- KNb₀.₂₅Sb₀.₇₅O₃/AgTaO₃ on YGa₀.₂₅Lu₀.₇₅O₃(001): an ML model of a dielectric-dependent hybrid + spin-orbit coupling (remark: this method failed a lab check) hole barrier from the first layer into the second -0.99 eV
- MgCdTe₂ (Pna2₁), Te-on-Cd antisite: ML-r²SCAN with HSE06 band edges (remark: further charges may be stable) transition level above valence band (0/-1) 1.68 eV
- Ta(110)/monolayer SnS₂ junction: ML-r²SCAN+rVV10 unrelaxed work of separation 8.39 J/m²
- PbSn₀.₅Ti₀.₅O₃/LaScO₃ on Ca₀.₅Pb₀.₅HfO₃(001): an ML model of a dielectric-dependent hybrid + spin-orbit coupling (remark: this method failed a lab check) electron barrier from the first layer into the second 2.28 eV
- Hf (P6₃/mmc), Ba at infinite dilution: ML-DFT-r2SCAN heat of solution from its element 3.07 eV
- Sm₄Li₂O₂F₉ (P2₁/m), (001) facet, from the bulk band edges: ML-DFT-r2SCAN (remark: 4f levels left out) ionization potential 2.71 eV
- Zn2SiO4 (P21/c), Al on Zn's site: an ML model of the study of a defect (r²SCAN, against HSE06's band edges, with one trapped carrier's self-interaction removed) (remark: further charges may be stable) defect's formation energy in mid-gap, under the growth that favours it -0.61 eV
- YAlO₃(100) [Pnma]/ScSbO₄(110) [P2/c] junction: ML-r²SCAN+rVV10 with HSE06 band edges valence offset (film less substrate) 0.14 eV
- ScRh₃(100) [Pm3̄m]/KLaO₂(101̄4) [R3̄m]: ML-r²SCAN+rVV10 with HSE06 band edges (remark: this method failed a lab check) electron barrier 1.91 eV
- non-crystalline Al–Ba–Si–O–N (23.3 at.% Al, 11.8 at.% Ba, 8.8 at.% Si, 39.9 at.% O and 16.3 at.% N): ML-r²SCAN+rVV10 (remark: a learned potential made the glass) density 3.86 g/cm³
- Pr3TiBi4 (C2/m): ML-DFT-r2SCAN formation energy -0.90 eV/atom
- SnTe(100) [Fm3̄m]/BaTiO₃(010) [Amm2] junction: ML-r²SCAN+rVV10 with HSE06 band edges valence offset (film less substrate) 3.43 eV
- Y₂Zn₂Ni₂TiHf (Amm2): ML-DFT-r2SCAN formation energy -0.35 eV/atom
- MgGeN₂(010) [Pna2₁]/SiGe(110) [F4̄3m] junction, lattice match 2: ML-r²SCAN+rVV10 with HSE06 band edges valence offset (film less substrate) -2.45 eV
- amorphous Si28Sb24Se48: an ML model of a learned potential density 3.93 g/cm³
- La₂SrO₄ (Pnma): ML-DFT-r2SCAN (remark: without LO-TO splitting) highest zone-center phonon 558 cm-1